Formula & Symmetry & Method & CBM effective mass [m₀] \\
\hline
RbBiSiO$_{4}$ & #62 & ML-DFT-r2SCAN & 1.23 \\